Properties predicted by machine learning for possibly hypothetical materials (not simulated directly)

With ML-r2SCAN, we obtain for Sr3Hf5Ti10Al4In2 [Pm] an atomization energy per atom of 4.51 eV atom⁻¹.

With ML-r2SCAN, we obtain for Nb5As4 [I4/m] an atomization energy per atom of 5.53 eV atom⁻¹.

With ML-r2SCAN, we obtain for ordered NiSe0.5Te0.5 [I-42d] an atomization energy per atom of 3.66 eV atom⁻¹.

Calculations on Hf2Sn [I4/mmm] with ML-r2SCAN yield an atomization energy per atom of 5.68 eV atom⁻¹.

With ML-r2SCAN+rVV10, we obtain for Ca3Mg3S2O12 [Ia-3d] an atomization energy per atom of 5.25 eV atom⁻¹.

With ML-r2SCAN, we obtain for Sc5In2 [R-3m] an atomization energy per atom of 3.92 eV atom⁻¹.

Calculations on ScPtCuZn [Pmmm] with ML-r2SCAN yield an atomization energy per atom of 4.39 eV atom⁻¹.

With ML-r2SCAN, we obtain for Ta14AgP12Rh6 [Pmm2] an atomization energy per atom of 6.53 eV atom⁻¹.

With ML-r2SCAN, we obtain for CrAg2Pt [P4/mmm] an atomization energy per atom of 3.78 eV atom⁻¹.

Calculations on CH7ClCuF2O6 [Pnma] with ML-r2SCAN+rVV10 yield an atomization energy per atom of 3.70 eV atom⁻¹.

With ML-r2SCAN+rVV10, we obtain for C16H22Br6F2N2Sn [P-1] an atomization energy per atom of 4.37 eV atom⁻¹.

Calculations on MnFe3Co2Si2 [R3m] with ML-r2SCAN yield an atomization energy per atom of 4.79 eV atom⁻¹.

Calculations on TaGaSn14Ge7As8 [R-3m] with ML-r2SCAN yield an atomization energy per atom of 3.42 eV atom⁻¹.

With ML-r2SCAN, we obtain for K2LaNb2O7Cl [P4/mmm] an atomization energy per atom of 5.98 eV atom⁻¹.

Calculations on RhPdAuBi [F-43m] with ML-r2SCAN yield an atomization energy per atom of 3.83 eV atom⁻¹.

Calculations on Ca3MoO6 [R3] with ML-r2SCAN yield an atomization energy per atom of 5.83 eV atom⁻¹.

Calculations on Si5Br12Te5 [Pm] with ML-r2SCAN+rVV10 yield an atomization energy per atom of 3.07 eV atom⁻¹.

With ML-r2SCAN+rVV10, we obtain for Y2Te2S [Fdd2] an atomization energy per atom of 5.22 eV atom⁻¹.

Calculations on Sr4Se3O [R-3m] with ML-r2SCAN+rVV10 yield an atomization energy per atom of 4.76 eV atom⁻¹.

With ML-r2SCAN, we obtain for Mo3AsC2 [P6_3/mmc] an atomization energy per atom of 5.97 eV atom⁻¹.

With ML-r2SCAN, we obtain for Y11Pt4Al9 [Cmmm] an atomization energy per atom of 4.97 eV atom⁻¹.

Calculations on AgCr2Ir3Sb4Te2Se6 [P-1] with ML-r2SCAN+rVV10 yield an atomization energy per atom of 4.05 eV atom⁻¹.

Calculations on Ti4Co3Mo8Rh9 [Fm-3m] with ML-r2SCAN yield an atomization energy per atom of 5.58 eV atom⁻¹.

With ML-r2SCAN, we obtain for Ca4SiO2 [Pnma] an atomization energy per atom of 4.67 eV atom⁻¹.

With ML-r2SCAN, we obtain for LuSc16Mo3Pt4 [Cm] an atomization energy per atom of 5.02 eV atom⁻¹.

Calculations on Be13C5N2 [Cm] with ML-r2SCAN yield an atomization energy per atom of 5.37 eV atom⁻¹.

Calculations on PtTe4 [P1] with ML-r2SCAN+rVV10 yield an atomization energy per atom of 3.39 eV atom⁻¹.

With ML-r2SCAN, we obtain for Ca2ZnP2 [Cmc21] an atomization energy per atom of 3.65 eV atom⁻¹.

Calculations on TlSc2BrTe3Se [R3m] with ML-r2SCAN yield an atomization energy per atom of 3.86 eV atom⁻¹.

Calculations on Ti2Co3Pt [P4/mmm] with ML-r2SCAN yield an atomization energy per atom of 5.28 eV atom⁻¹.

Calculations on La12PC10Se [P2_1/m] with ML-r2SCAN+rVV10 yield an atomization energy per atom of 6.29 eV atom⁻¹.

With ML-r2SCAN, we obtain for Sr21La6O26 [Imm2] an atomization energy per atom of 5.51 eV atom⁻¹.